Formula  Functional  Result
TlCl (100) with a ZnO (11-20) overlayer  ML-r2SCAN+rVV10 with HSE06 band edges  valence band lineup (ZnO measured from TlCl) -0.87 eV
Cu2O (110) with a BeS (110) overlayer  ML-r2SCAN+rVV10 with HSE06 band edges  valence band lineup (BeS measured from Cu2O) -1.61 eV
Pnma GeS(100) on P21/c ZrO2(111)  ML-r2SCAN+rVV10 with HSE06 band edges  valence band lineup (GeS measured from ZrO2) 3.09 eV
CaF2 (111) with a CuBr (110) overlayer  ML-r2SCAN+rVV10 with HSE06 band edges  valence band lineup (CuBr measured from CaF2) 4.51 eV
LaP (100) with an ilmenite-type CaSnO3 (10-14) overlayer, fit 2  ML-r2SCAN+rVV10 with HSE06 band edges  valence band lineup (CaSnO3 measured from LaP) -3.60 eV
SnO2 (101) with a SrMg2Sb2 (10-11) overlayer, fit 2  ML-r2SCAN+rVV10 with HSE06 band edges  valence band lineup (SrMg2Sb2 measured from SnO2) 3.08 eV
SnSe (100) [Pnma] with a Ge4As2Te7 (0001) overlayer  ML-r2SCAN+rVV10 with HSE06 band edges  valence band lineup (Ge4As2Te7 measured from SnSe) 0.26 eV
Cmc21 Si2N2O(100) on Pnma LaFeO3(110)  ML-r2SCAN+rVV10 with HSE06 band edges  valence band lineup (Si2N2O measured from LaFeO3) -0.65 eV
SrNb2O6 (010) with a ZnSnP2 (110) overlayer  ML-r2SCAN+rVV10 with HSE06 band edges  valence band lineup (ZnSnP2 measured from SrNb2O6) 3.23 eV
BaZnF4 (010) with a CuGaS2 (110) overlayer  ML-r2SCAN+rVV10 with HSE06 band edges  valence band lineup (CuGaS2 measured from BaZnF4) 4.44 eV
CaNb2O4 (100) with a Sr3Ti2O7 (001) overlayer, fit 2  ML-r2SCAN+rVV10 with HSE06 band edges  valence band lineup (Sr3Ti2O7 measured from CaNb2O4) -2.74 eV
RbAu (110) with a trigonal SiO2 (10-10) overlayer  ML-r2SCAN+rVV10 with HSE06 band edges  valence band lineup (SiO2 measured from RbAu) -4.46 eV
SrZnO2 (100) with a KAlF4 (001) overlayer  ML-r2SCAN+rVV10 with HSE06 band edges  valence band lineup (KAlF4 measured from SrZnO2) -4.43 eV
SrMg2As2 (0001) with an ε-GaSe (0001) overlayer  ML-r2SCAN+rVV10 with HSE06 band edges  valence band lineup (GaSe measured from SrMg2As2) -1.35 eV
P21/m ZrS3(001) on P-421m BaS3(101)  ML-r2SCAN+rVV10 with HSE06 band edges  valence band lineup (ZrS3 measured from BaS3) -1.24 eV
BAs (110) with a BeTe (110) overlayer  ML-r2SCAN+rVV10 with HSE06 band edges  valence band lineup (BeTe measured from BAs) -0.72 eV